Machine-learning estimates, not calculations

1. Si in Fd-3m, N migration by the interstitial mechanism, diamond-cubic, charge 0: estimated r2SCAN meta-GGA migration barrier 0.99 eV
2. rhombohedral YOF, Pd interstitial migration, net charge 0: ML-estimated HSE06 hybrid DFT migration barrier 1.3 eV
3. GaP in F-43m, W migration by the vacancy mechanism, zinc-blende, on Ga's site, paired with a vacancy of Ga, charge -2: estimated r2SCAN meta-GGA migration barrier 2.38 eV
4. zinc-blende CdTe, migration of the O_Te–V_Te pair, doubly negative: ML-predicted r2SCAN meta-GGA migration barrier 1.88 eV
5. corundum Al2O3, migration of the W_Al–V_Al pair, net charge 0: ML-HSE06 hybrid DFT migration barrier 3.01 eV
6. Si3N4 in P63/m, As migration by the interstitial mechanism, β-phase, charge +3: ML-predicted HSE06 hybrid DFT migration barrier 0.31 eV
7. tetragonal ZrO2, migration of the Si_O–V_O pair, doubly positive: ML-predicted HSE06 hybrid DFT migration barrier 2.46 eV
8. rhombohedral AlLaO3, N interstitial migration, triply positive: ML-estimated HSE06 hybrid DFT migration barrier 1.17 eV
9. fcc Rh, migration of the Au_Rh–V_Rh pair: surrogate r2SCAN meta-GGA migration barrier 1.78 eV
10. monoclinic HfO2, B interstitial migration, singly positive: surrogate HSE06 hybrid DFT migration barrier 1.34 eV
11. zinc-blende ZnS, As interstitial migration, triply positive: estimated r2SCAN meta-GGA migration barrier 1.34 eV
12. AlAs in F-43m, Li migration by the vacancy mechanism, zinc-blende, on Al's site, paired with a vacancy of Al, charge -5: ML-predicted HSE06 hybrid DFT migration barrier 1.71 eV